Surrogate-model predictions

ML-estimated r2SCAN+rVV10 predicts that L21 Co2MnGe(110) grown on β-Mg2Si(110) (remark: this method failed a lab check: work of separation) has a work per unit area to separate the interface into two free surfaces of 2.4 J/m2.